Output of a DFT surrogate for real and hypothetical materials.

We ran ML-r²SCAN on Ga4Ir3CoY2 (P-4m2) and found that its Poisson ratio (ν) is 0.404.

We ran ML-r²SCAN on Al34GaRe12AgAu (P3m1) and found that its Poisson ratio (ν) is 0.255.

When RhMg3Ge2 (P4/mmm) is calculated with ML-r²SCAN, the Poisson ratio (ν) is 0.362.

We ran ML-r²SCAN+rVV10 on P2Te (C2/m) and found that its Poisson ratio (ν) is 0.281.

We ran ML-r²SCAN on CaThCo2C2 (P-4m2) and found that its Poisson ratio (ν) is 0.318.

We ran ML-r²SCAN on Sc3Al6Zn2SiAu6 (P-3m1) and found that its Poisson ratio (ν) is 0.361.

We ran ML-r²SCAN+rVV10 on Cr2V7Te2Se8S4 (Cm) and found that its Poisson ratio (ν) is 0.226.

We ran ML-r²SCAN on BiZn2SnO6 (C2/c) and found that its Poisson ratio (ν) is 0.342.